At the ML-HSE06+SOC level, the junction between InSb and In0.125Al0.625Ga0.25Sb (substrate: Zn0.4375Cd0.5625Te(110)) (remark: this method failed a lab check) shows an E_v(InSb) - E_v(In0.125Al0.625Ga0.25Sb) of 0.42 eV.
According to ML-HSE06+SOC, InAs0.5625P0.4375/AlAs on GaSb(001) (remark: this method failed a lab check) has an E_v(InAs0.5625P0.4375) - E_v(AlAs) of 0.08 eV.
According to ML-HSE06+SOC, the junction between In0.1875Al0.8125As and In0.8125Ga0.1875P (substrate: InP(001)) (remark: this method failed a lab check) has an E_v(In0.1875Al0.8125As) - E_v(In0.8125Ga0.1875P) of 0.05 eV.
According to ML-HSE06+SOC, the junction between Zn0.4375Cd0.5625Se and Zn0.125Mg0.875S0.375Se0.625 (substrate: AlAs(001)) (remark: this method failed a lab check) has an E_v(Zn0.4375Cd0.5625Se) - E_v(Zn0.125Mg0.875S0.375Se0.625) of 0.98 eV.
At the ML-HSE06+SOC level, the junction between In0.3125Al0.3125Ga0.375As0.75Sb0.25 and Zn0.9375Mg0.0625Se0.1875Te0.8125 (substrate: GaSb(001)) (remark: this method failed a lab check) shows an E_v(In0.3125Al0.3125Ga0.375As0.75Sb0.25) - E_v(Zn0.9375Mg0.0625Se0.1875Te0.8125) of 0.41 eV.
At the ML-HSE06+SOC level, the junction between Si0.25Ge0.75 and Si0.6875Ge0.3125 (substrate: Si(001)) (remark: this method failed a lab check) shows an E_v(Si0.25Ge0.75) - E_v(Si0.6875Ge0.3125) of 0.46 eV.
According to ML-HSE06+SOC, the junction between Hg0.0625Mg0.9375S0.875Se0.125 and Hg0.4375Zn0.5625S (substrate: Zn0.75Cd0.25Se(001)) (remark: this method failed a lab check) has an E_v(Hg0.0625Mg0.9375S0.875Se0.125) - E_v(Hg0.4375Zn0.5625S) of -0.86 eV.
At the ML-HSE06+SOC level, the junction between Si and Si0.0625Ge0.90625Sn0.03125 (substrate: Si0.75Ge0.25(001)) (remark: this method failed a lab check) shows an E_v(Si) - E_v(Si0.0625Ge0.90625Sn0.03125) of -0.94 eV.
According to ML-HSE06+SOC, the junction between InSb and Zn0.0625Cd0.9375Te (substrate: MgS0.25Te0.75(001)) (remark: this method failed a lab check) has an E_v(InSb) - E_v(Zn0.0625Cd0.9375Te) of 0.77 eV.
At the ML-HSE06+SOC level, In0.9375Al0.0625As/InAs0.5P0.5 on GaSb(110) (remark: this method failed a lab check) shows an E_v(In0.9375Al0.0625As) - E_v(InAs0.5P0.5) of 0.11 eV.
At the ML-HSE06+SOC level, AlAs0.875Sb0.125/Zn0.9375Mg0.0625Se on AlP0.75Sb0.25(110) (remark: this method failed a lab check) shows an E_v(AlAs0.875Sb0.125) - E_v(Zn0.9375Mg0.0625Se) of 0.89 eV.
According to ML-HSE06+SOC, the junction between In0.3125Ga0.6875As0.5625Sb0.4375 and InAs (substrate: GaAs(001)) (remark: this method failed a lab check) has an E_v(In0.3125Ga0.6875As0.5625Sb0.4375) - E_v(InAs) of 0.38 eV.
According to ML-HSE06+SOC, the junction between InAs0.25P0.75 and In0.75Ga0.25As0.875P0.125 (substrate: InP(001)) (remark: this method failed a lab check) has an E_v(InAs0.25P0.75) - E_v(In0.75Ga0.25As0.875P0.125) of -0.28 eV.
According to ML-HSE06+SOC, the junction between Zn0.0625Cd0.75Mg0.1875S and Al0.875Ga0.125As0.9375Sb0.0625 (substrate: Si0.25Ge0.75(001)) (remark: this method failed a lab check) has an E_v(Zn0.0625Cd0.75Mg0.1875S) - E_v(Al0.875Ga0.125As0.9375Sb0.0625) of -1.40 eV.
At the ML-HSE06+SOC level, Al0.9375Ga0.0625As0.125Sb0.875/Al0.375Ga0.625Sb on GaSb(001) (remark: this method failed a lab check) shows an E_v(Al0.9375Ga0.0625As0.125Sb0.875) - E_v(Al0.375Ga0.625Sb) of -0.33 eV.
According to ML-HSE06+SOC, the junction between In0.75Ga0.25As and Al0.4375Ga0.5625As0.25Sb0.75 (substrate: In0.4375Al0.5625As0.4375P0.5625(110)) (remark: this method failed a lab check) has an E_v(In0.75Ga0.25As) - E_v(Al0.4375Ga0.5625As0.25Sb0.75) of -0.43 eV.
At the ML-HSE06+SOC level, In0.3125Ga0.6875N/GaN on GaN(0001) (remark: this method failed a lab check) shows an E_v(In0.3125Ga0.6875N) - E_v(GaN) of 0.38 eV.
At the ML-HSE06+SOC level, the junction between InAs and CdSe0.25S0.75 (substrate: CdSe0.5625Te0.4375(110)) (remark: this method failed a lab check) shows an E_v(InAs) - E_v(CdSe0.25S0.75) of 1.00 eV.
At the ML-HSE06+SOC level, the junction between Hg0.6875Cd0.3125Te and Zn0.3125Mg0.6875Te (substrate: CdTe(001)) (remark: this method failed a lab check) shows an E_v(Hg0.6875Cd0.3125Te) - E_v(Zn0.3125Mg0.6875Te) of 0.71 eV.
According to ML-HSE06+SOC, the junction between Zn0.3125Cd0.6875Te and Hg0.375Mg0.625Te (substrate: CdTe(110)) (remark: this method failed a lab check) has an E_v(Zn0.3125Cd0.6875Te) - E_v(Hg0.375Mg0.625Te) of 0.24 eV.
At the ML-HSE06+SOC level, Hg0.6875Mg0.3125Te/Hg0.0625Mg0.9375Te on CdTe(001) (remark: this method failed a lab check) shows an E_v(Hg0.6875Mg0.3125Te) - E_v(Hg0.0625Mg0.9375Te) of 0.73 eV.
At the ML-HSE06+SOC level, In0.375Ga0.625As/ZnS0.6875Te0.3125 on In0.6875Ga0.3125As(001) (remark: this method failed a lab check) shows an E_v(In0.375Ga0.625As) - E_v(ZnS0.6875Te0.3125) of 0.39 eV.
At the ML-HSE06+SOC level, the junction between In0.75Al0.25As and In0.9375Al0.0625P (substrate: InP(001)) (remark: this method failed a lab check) shows an E_v(In0.75Al0.25As) - E_v(In0.9375Al0.0625P) of 0.40 eV.
According to ML-HSE06+SOC, the junction between Hg0.4375Cd0.25Mg0.3125Te and MgTe (substrate: MgTe(001)) (remark: this method failed a lab check) has an E_v(Hg0.4375Cd0.25Mg0.3125Te) - E_v(MgTe) of 0.76 eV.
At the ML-HSE06+SOC level, the junction between In0.4375Ga0.5625As and Al0.375Ga0.625P (substrate: GaAs0.1875P0.8125(001)) (remark: this method failed a lab check) shows an E_v(In0.4375Ga0.5625As) - E_v(Al0.375Ga0.625P) of 1.05 eV.
According to ML-HSE06+SOC, Si0.75Ge0.25/GaAs on GaAs(110) (remark: this method failed a lab check) has an E_v(Si0.75Ge0.25) - E_v(GaAs) of 0.10 eV.
According to ML-HSE06+SOC, InAs0.625P0.1875Sb0.1875/In0.25Al0.5625Ga0.1875As on In0.4375Ga0.5625P(001) (remark: this method failed a lab check) has an E_v(InAs0.625P0.1875Sb0.1875) - E_v(In0.25Al0.5625Ga0.1875As) of 0.78 eV.
At the ML-HSE06+SOC level, the junction between In0.1875Al0.6875Ga0.125P and GaAs0.1875Sb0.8125 (substrate: AlP(001)) (remark: this method failed a lab check) shows an E_v(In0.1875Al0.6875Ga0.125P) - E_v(GaAs0.1875Sb0.8125) of -1.95 eV.
According to ML-HSE06+SOC, Si0.625Ge0.3125Sn0.0625/Zn0.5Cd0.5S0.25Se0.75 on Ge(001) (remark: this method failed a lab check) has an E_v(Si0.625Ge0.3125Sn0.0625) - E_v(Zn0.5Cd0.5S0.25Se0.75) of 1.10 eV.
At the ML-HSE06+SOC level, the junction between In0.4375Al0.5625As0.8125Sb0.1875 and In0.1875Ga0.8125As0.8125P0.1875 (substrate: InP(001)) (remark: this method failed a lab check) shows an E_v(In0.4375Al0.5625As0.8125Sb0.1875) - E_v(In0.1875Ga0.8125As0.8125P0.1875) of -0.12 eV.
At the ML-HSE06+SOC level, the junction between Al0.125Ga0.875As and In0.25Al0.75As (substrate: GaAs(001)) (remark: this method failed a lab check) shows an E_v(Al0.125Ga0.875As) - E_v(In0.25Al0.75As) of 0.25 eV.
According to ML-HSE06+SOC, the junction between Al0.875Ga0.125As0.5Sb0.5 and GaSb (substrate: GaSb(110)) (remark: this method failed a lab check) has an E_v(Al0.875Ga0.125As0.5Sb0.5) - E_v(GaSb) of -0.58 eV.